Machine-learning estimates, not calculations

* Pm-3n Nb3Te(100) on Im-3m K(111): ML-estimated r2SCAN+rVV10 work of separation 0.81 J/m²
* P4/mmm CoPt(101) on Cmmm BiTi8O7(010): ML-estimated r2SCAN+rVV10 work of separation 2.97 J/m²
* P-42_1c Pd4Se (100) on Pnma LaGaO3 (100): ML-estimated r2SCAN+rVV10 (remark: this method failed a lab check: work of separation) work of separation 1.44 J/m²
* Pnma PtGe (001) on I4/mmm Ba2HfS4 (001): ML-estimated r2SCAN+rVV10 (remark: this method failed a lab check: work of separation) work of separation 0.82 J/m²
* P6_3/mmc Nb2AlC (0001) on P6/mmm NbAu2 (11-20): ML-estimated r2SCAN+rVV10 work of separation 4.64 J/m²
* Pnma ZrPtGe(100) on Pm-3m Ni3Si(100): ML-estimated r2SCAN+rVV10 work of separation 4.41 J/m²
* Fd-3m PrMg2 (110) on F-43m BAs (110): ML-estimated r2SCAN+rVV10 (remark: this method failed a lab check: work of separation) work of separation 2.51 J/m²
* I4/mmm CaO2 (001) on I4_1/a CaMoO4 (001): ML-estimated r2SCAN+rVV10 work of separation 0.52 J/m²
* P4/mmm MnIr (110) on R-3m B6O (01-12): ML-estimated r2SCAN+rVV10 (remark: this method failed a lab check: work of separation) work of separation 3.63 J/m²
* P6_3/mcm Zr5Si3 (10-10) on P6_3/mmc Zr (0001): ML-estimated r2SCAN+rVV10 work of separation 3.72 J/m²
* Fm-3m ScAs (100) on P2_1/c La2Si2O7 (011): ML-estimated r2SCAN+rVV10 (remark: this method failed a lab check: work of separation) work of separation 0.88 J/m²
* I4/mcm TiSb2(101) on Fm-3m Yb(100): ML-estimated r2SCAN+rVV10 work of separation 1.79 J/m²
* R-3m LiPb (01-12) on P-31c Ti6O (0001): ML-estimated r2SCAN+rVV10 work of separation 2.26 J/m²
* Cmcm Gd3NbO7 (100) on Pnma YAlO3 (100): ML-estimated r2SCAN+rVV10 work of separation 2.06 J/m²
* Pnma SrNbO3(010) on R-3m Ba2NF(10-14): ML-estimated r2SCAN+rVV10 (remark: this method failed a lab check: work of separation) work of separation 2.79 J/m²
* Fddd TiSi2 (010) on Fm-3m Rh (100): ML-estimated r2SCAN+rVV10 work of separation 5.13 J/m²
* Pnma Ni3B(011) on Immm Sr2PdO3(001): ML-estimated r2SCAN+rVV10 (remark: this method failed a lab check: work of separation) work of separation 1.8 J/m²
* Pm-3m Ni3Si (111) on P6_3/mmc TaS2 (0001): ML-estimated r2SCAN+rVV10 work of separation 1.68 J/m²
* Cmcm NbB (111) on R-3m Ca2PI (0001): ML-estimated r2SCAN+rVV10 (remark: this method failed a lab check: work of separation) work of separation 0.39 J/m²
* Pm-3m MgAu (100) on Pm-3n V3Si (100): ML-estimated r2SCAN+rVV10 work of separation 3.34 J/m²
* Fm-3m LaMg3(110) on I-42d CdSnAs2(110): ML-estimated r2SCAN+rVV10 (remark: this method failed a lab check: work of separation) work of separation 1.69 J/m²
* P6_3/mmc Os (10-10) on Cmcm TiSi2 (021): ML-estimated r2SCAN+rVV10 work of separation 4.5 J/m²
* Cmcm ScSi (010) on Pm-3m Ba3SnO (111): ML-estimated r2SCAN+rVV10 work of separation 1.39 J/m²
* rock salt-structured TaC (001)–Ta (110) interface: ML-estimated r2SCAN+rVV10 (remark: this method has passed no lab check, and failed one on pairs that react) work of separation 3.95 J/m²